## Mg3AlZnSbO7 in P21/m, #11, at 300 K
ML-r²SCAN results
median free path of the heat carriers: 46 nm

## SrCaZnAsSb in Cmc21, #36, at 300 K
ML-r²SCAN results
median free path of the heat carriers: 20.7 nm

## SbCuIn2Se4 in I-4, at 300 K
ML-r²SCAN+rVV10 results
median free path of the heat carriers: 22.6 nm

## α-gadolinium metaborate, at 300 K
ML-r²SCAN results
median free path of the heat carriers: 6.8 nm

## Cd2HfTe4 in P4122, #91, at 300 K
ML-r²SCAN results
median free path of the heat carriers: 70 nm

## Sr2ZnTe3 in P-3m1, #164, at 300 K
ML-r²SCAN+rVV10 results
median free path of the heat carriers: 10.0 nm

## Sr4BiAsO in I4mm, #107, at 300 K
ML-r²SCAN+rVV10 results
median free path of the heat carriers: 22.6 nm

## CaNi(SiO3)2 in P-1, #2, at 300 K
ML-r²SCAN+U results
median free path of the heat carriers: 27.9 nm

## Zn2W3O8 in P63mc, at 300 K
ML-r²SCAN+U results
median free path of the heat carriers: 72 nm

## GdGaAl22Ge6O48 in P1, #1, at 300 K
ML-r²SCAN results
median free path of the heat carriers: 95 nm

## Na5AuP2 in P63/mmc, #194, at 300 K
ML-r²SCAN results
median free path of the heat carriers: 15.2 nm

## Tl2Zr6VCl18 in R-3, at 300 K
ML-r²SCAN+U results
median free path of the heat carriers: 5.1 nm

## SrAl2Ge2As2 in R-3m, #166, at 300 K
ML-r²SCAN+rVV10 results
median free path of the heat carriers: 58 nm

## BaAuP2O8 in Cmmm, #65, at 300 K
ML-r²SCAN+U results
median free path of the heat carriers: 10.4 nm

## Rb3Mg2HgRh3S9 in P-1, #2, at 300 K
ML-r²SCAN+rVV10 results
median free path of the heat carriers: 13.1 nm

## BeGeN2 in Pna21, #33, at 300 K
ML-r²SCAN results
median free path of the heat carriers: 306 nm